Neural-network predictions for possibly hypothetical materials (not first-principles results).

non-crystalline Mg24.4Si18.4O49.2N8 / an ML model of a learned potential / density ρ: 2.77 g/cm3
non-crystalline silicon-arsenic-selenium (18 at.% Si, 34 at.% As and 48 at.% Se) / an ML model of a learned potential / density ρ: 3.64 g/cm3
amorphous As24Ge9S4Se53Te10 / an ML model of a learned potential / density ρ: 4.24 g/cm3
amorphous Si45Mg32Sc23 oxide / an ML model of a learned potential / density ρ: 2.85 g/cm3
non-crystalline Al14.5Y12.9La10.9Mg2O59.6 / an ML model of a learned potential / density ρ: 4.73 g/cm3
amorphous Ge10Te76Se14 / an ML model of a learned potential / density ρ: 5.38 g/cm3
non-crystalline arsenic-tellurium-sulfur (44 at.% As, 41 at.% Te and 15 at.% S) / an ML model of a learned potential / density ρ: 4.86 g/cm3
non-crystalline germanium-antimony-tellurium-sulfur (32 at.% Ge, 27 at.% Sb, 6 at.% Te and 35 at.% S) / an ML model of a learned potential / density ρ: 4.48 g/cm3
non-crystalline germanium-antimony-selenium (24 at.% Ge, 9 at.% Sb and 67 at.% Se) / an ML model of a learned potential / density ρ: 4.21 g/cm3
non-crystalline Si27.8Y6.5Sc3.8O43.3N18.6 / an ML model of a learned potential / density ρ: 3.17 g/cm3
non-crystalline gallium-arsenic-selenium-sulfur (8 at.% Ga, 18 at.% As, 19 at.% Se and 55 at.% S) / an ML model of a learned potential / density ρ: 3.13 g/cm3
non-crystalline scandium-germanium-selenium (9 at.% Sc, 4 at.% Ge and 87 at.% Se) / an ML model of a learned potential / density ρ: 4.06 g/cm3